Learned estimates of DFT results.

We ran ML-r²SCAN+rVV10 with HSE06 band edges on monolayer GeSe on VSe2 (remark: this method failed a lab check) and found that its Schottky barrier Φ_n is 1.68 eV.
When the In0.25Al0.75As0.125P0.875/GaAs1−xPx (x = 0.5) heterojunction, (001) orientation, at the in-plane lattice constant of GaAs is calculated with ML-HSE06 + SOC (remark: this method failed a lab check), the conduction band step from the first layer to the second layer is 0.30 eV.
We ran ML-DFT-r2SCAN on tantalum-oxygen-hydrogen glass (49 at.% Ta, 10 at.% O and 41 at.% H, ρ = 2.176 g/cm³) (remark: a learned potential made the glass) and found that its static dielectric constant is 16.6.
When the tetragonal CrY2PO4 (100) surface (space group I-4m2, #119) is calculated with ML-DFT-r2SCAN, the E_surf is 1.04 J m⁻².